Formula; Space group; Functional; Electron mass (along c) [m_e]
TlPaS₃; R3̄, rhombohedral; ML-r2SCAN+rVV10; 11.6
SnMoSe₄; P6̄m2, hexagonal; ML-r2SCAN+rVV10; 0.79
PbRuO₄; I4₁/a, tetragonal; ML-r2SCAN meta-GGA; 3.8
Ra₂LaCd₂TaO₈; P4/mmm, tetragonal; ML-r2SCAN meta-GGA; 0.77
K₃LiP₂O₆Br₂; P3̄m1, trigonal; ML-r2SCAN meta-GGA; 0.50
CsYS₂; R3̄m, rhombohedral; ML-r2SCAN+rVV10; 0.51
LiFeGeO₄; Imma, orthorhombic; ML-r2SCAN+U; 6.4
TiAs₄O₁₂; C2/c, monoclinic; ML-r2SCAN meta-GGA; 1.30
CoSc₇I₁₂; R3̄, rhombohedral; ML-r2SCAN+rVV10; 4.5
Ga3SeCl7; P3m1; ML-r2SCAN+rVV10; 0.71
CsKAu₄Ge₂; I4̄m2, tetragonal; ML-r2SCAN+rVV10; 0.92
Cs6RbLiTiBr11; P312; ML-r2SCAN+rVV10; 10.9
SrCdGeSe₄; Ama2, orthorhombic; ML-r2SCAN+rVV10; 0.35
CdSiO₃ (cadmium metasilicate); R3̄, rhombohedral; ML-r2SCAN meta-GGA; 0.35
Tl₃Er₃HfS₈; R3̄m, rhombohedral; ML-r2SCAN meta-GGA; 1.52
Cs₃KNa₂Sb₂; P3m1, trigonal; ML-r2SCAN+rVV10; 0.204